ML estimates for real and hypothetical materials

Calculations on GaTi6N4 (space group No. 63) with ML-r2SCAN yield a bulk modulus B_0 of 220 GPa.
With ML-r2SCAN, we obtain for SrPtSi (space group No. 44) a bulk modulus B_0 of 83 GPa.
With ML-r2SCAN, we obtain for MoIr2Si3 (space group No. 26) a bulk modulus B_0 of 235 GPa.
Calculations on Na3Li2Ti15C10O10 (space group No. 8) with ML-r2SCAN yield a bulk modulus B_0 of 143 GPa.
With ML-r2SCAN, we obtain for Sc3Co2ZnIn3 (space group No. 189) a bulk modulus B_0 of 89 GPa.
Calculations on Sc6As2S (space group C2/m) with ML-r2SCAN yield a bulk modulus B_0 of 84 GPa.
Calculations on Rb2HgSe2 (space group C2/m) with ML-r²SCAN+rVV10 yield a bulk modulus B_0 of 15.1 GPa.
With ML-r2SCAN, we obtain for Zr3Co2As3Os (space group No. 8) a bulk modulus B_0 of 168 GPa.
Calculations on Ti3CuFe4 (space group No. 123) with ML-r2SCAN yield a bulk modulus B_0 of 127 GPa.
Calculations on BaCaIr2P2 (space group C2/m) with ML-r2SCAN yield a bulk modulus B_0 of 94 GPa.
Calculations on LiMg6CdNi9Sn3 (space group No. 119) with ML-r2SCAN yield a bulk modulus B_0 of 107 GPa.
Calculations on Si4C4HCl (space group No. 156) with ML-r2SCAN yield a bulk modulus B_0 of 71 GPa.